Machine-learning estimates, not calculations

| Compound | Symmetry | Case | Theory | Remark | Result |
|---|---|---|---|---|---|
| h-BN | P63/mmc | F_N-S_N complex | ML-predicted HSE06 | shallow levels aren't counted | transition level below conduction band (0/-1) 1.23 eV |
| C | Fd-3m | migration of interstitial arsenic, diamond-cubic, charge +1 | ML-r2SCAN | - | migration enthalpy 4.03 eV |
| bixbyite Y2O3 | - | Si occupying one Y site paired with a single Nb atom replacing Y at nearest-neighbour distance | ML-estimated HSE06 | - | binding energy of the +3 complex 0.38 eV |
| Ge | Fd-3m | Mo migration by the vacancy mechanism, diamond-cubic, on Ge's site, paired with a vacancy of Ge, charge -1 | ML-predicted r2SCAN | - | migration energy 1.47 eV |
| InGaZnO4 | P2/m | Mg on In's site next to Na on Zn's site, an ordered alloy | surrogate HSE06 | - | binding energy (positive if they attract) (Fermi level at the valence band's top) 0.43 eV |
| Si2N2O | Cmc21 | Cu_Si-N_O pair | estimated HSE06 | shallow levels aren't counted | -3/-4 charge-state transition energy above the VBM 4.82 eV |
| silicon | - | Li interstitial next to a Li atom at an interstitial site | ML-HSE06 | - | pair binding energy (Li_i(+1) + Li_i(+1) → Li_i–Li_i(+2)) -0.39 eV |
| HfZrO4 | Pc | nearest-neighbor pair of substitutional Sr on the Zr sublattice and Sr on the Hf site, an ordered alloy | ML-estimated HSE06 | - | charge-neutral pair binding energy 0.89 eV |